Q: What does ML-r2SCAN meta-GGA give for a LaW electrode on SiO₂ (remark: a learned potential made the glass)?
A: The unrelaxed work of separation is 2.4 J/m².